Learned estimates of DFT results.

[ML-DFT (r2SCAN)] Pd host with Sr solute at T = 650 K: free energy of segregation to grain boundaries = -1.05 eV